Estimates for ideal, clean interfaces

We ran ML-r2SCAN+rVV10 on a film of BaCl2(100) [Pnma] on Sc2Si2O7(010) [C2/m] and found that its work of separation W_sep is 0.68 J m-2.